Surrogate-model predictions

tetragonal BaNb4O6 (100)/cubic Ir (100) interface by estimated r2SCAN+rVV10 → separation work 4.47 J/m²
monoclinic CuAl (001)/tetragonal AgAlS2 (101) interface by estimated r2SCAN+rVV10 (remark: this method failed a lab check: work of separation) → separation work 1.4 J/m²
Cmcm TiSi2(010) on Fm-3m Co2FeAl(111) by estimated r2SCAN+rVV10 → separation work 4.86 J/m²
orthorhombic Ag2SeO4 (111)/tetragonal CaO2 (001) interface by estimated r2SCAN+rVV10 → separation work 0.57 J/m²
monoclinic TaSb2 (20-1)/TiSi2 (010) (Cmcm) interface by estimated r2SCAN+rVV10 → separation work 2.11 J/m²
orthorhombic Nb2C (011)/3C-Ag (111) interface by estimated r2SCAN+rVV10 → separation work 2.14 J/m²
tetragonal Ta2Si (112)/ζ-Fe2N-type V2C (010) interface by estimated r2SCAN+rVV10 → separation work 5.55 J/m²
Fm-3m ZrN(100) on I4/mcm Hf2Ge(101) by estimated r2SCAN+rVV10 → separation work 2.5 J/m²
tetragonal TaMoN (001)/cubic YZn (100) interface by estimated r2SCAN+rVV10 → separation work 2.72 J/m²
B1 LiH (100)/t-ZrO2 (001) interface by estimated r2SCAN+rVV10 → separation work 0.69 J/m²
hexagonal MgB2 (10-11)/cubic TaC (100) interface by estimated r2SCAN+rVV10 → separation work 2.07 J/m²
Pm-3m Ti3AlC(100) on P213 PdGa(110) by estimated r2SCAN+rVV10 → separation work 3.09 J/m²
cubic HgF2 (111)/rhombohedral RbHoO2 (10-14) interface by estimated r2SCAN+rVV10 → separation work 1.21 J/m²
monoclinic MoO2 (10-1)/D8m W5Si3 (101) interface by estimated r2SCAN+rVV10 → separation work 2.69 J/m²
cubic RhSi (110)/tetragonal Ta2Si (211) interface by estimated r2SCAN+rVV10 → separation work 3.55 J/m²
orthorhombic CoB (210)/tetragonal Bi2OS2 (001) interface by estimated r2SCAN+rVV10 (remark: this method failed a lab check: work of separation) → separation work 1.21 J/m²